- triclinic MgNi6Cr (P1, no. 1): ML-r²SCAN N(EF) 0.95 per eV per atom
- hexagonal Sn2Rh3La (P6/mmm, no. 191): ML-r²SCAN (ρλ)_max (worst transport axis) 46.6 ×10⁻¹⁶ Ω m²
- trigonal FeCoSeBr (P3m1, no. 156): ML-r2SCAN+rVV10 shifted to the HSE06 gap optical birefringence (λ → ∞) 0.43
- triclinic GaIn2Li4Sr2P5 (P-1, no. 2): ML-r²SCAN VB1–VB2 splitting 0.268 eV